Machine-learning estimates, not calculations

titanium mononitride, Mn–vacancy pair moving on the N sublattice by surrogate r2SCAN meta-GGA → migration barrier 3.7 eV
zinc-blende ZnS, F–vacancy pair moving on the S sublattice, q = +3 by surrogate r2SCAN meta-GGA → migration barrier 1.68 eV
fluorite-type calcium fluoride, Ge–vacancy pair moving on the Ca sublattice, q = -2 by ML-estimated r2SCAN meta-GGA → migration barrier 1.74 eV
gallium(III) arsenide, Li–vacancy pair moving on the Ga sublattice, q = -5 by ML-r2SCAN meta-GGA → migration barrier 1.77 eV
Ge (Fd-3m), Sb migration by the interstitial mechanism, diamond-cubic, charge +1 by surrogate r2SCAN meta-GGA → migration barrier 0.96 eV
3C-silicon carbide, interstitial P diffusion, q = +3 by estimated HSE06 hybrid DFT → migration barrier 2.56 eV
gallium antimonide, interstitial Ta diffusion, q = +1 by estimated r2SCAN meta-GGA → migration barrier 1.23 eV
hexagonal lanthana, interstitial Ag diffusion, q = +2 by surrogate r2SCAN meta-GGA → migration barrier 1.11 eV